Surrogate-model predictions

## HfO2 (P21/c), migration of interstitial sulfur, monoclinic, charge 0
surrogate HSE06 results
rate-limiting migration barrier: 1.74 eV

## alpha-GaN, nearest-neighbour pair of Be at an interstitial site and an interstitial K atom
ML-estimated HSE06 results
energy lowering upon pairing, Be_i(+2) + K_i(+1) → Be_i–K_i(+3): -0.72 eV

## α-Al2O3 (R-3c), Sn at an Al site next to an extra, interstitial O atom
estimated HSE06 results
binding energy when E_F lies at the conduction band's bottom: 0.12 eV

## cubic BAs, Ni interstitial directly beside the As_B substitutional defect
surrogate HSE06 results
binding energy (positive if they attract) (As_B(0) + Ni_i(0) → As_B–Ni_i(0)): 0.35 eV